KVO₂(IO₃)₂·H₂O (space group P2₁2₁2₁, orthorhombic) was studied in ML-HSE06, where its predicted energy gap equals 4.4 eV.

The S vacancy in ZrSnSeS₃ (space group Pmn2₁, orthorhombic) (in the growth that favours it most) was studied in ML-r²SCAN with HSE06 band edges (remark: further charges may be stable), where its midgap formation energy equals 0.7 eV.